{"formula": "Co4RhPt", "sg": "C2", "xc": "ML-r²SCAN", "plasma energy [eV]": 5.14}
{"formula": "ErRhC2", "sg": "P41", "xc": "ML-r²SCAN", "plasma energy [eV]": 0.93}
{"formula": "La2AgPd", "sg": "P4/mmm", "xc": "ML-r²SCAN", "plasma energy [eV]": 4.93}
{"formula": "CaAg8Zn2", "sg": "C2/m", "xc": "ML-r²SCAN", "plasma energy [eV]": 6.08}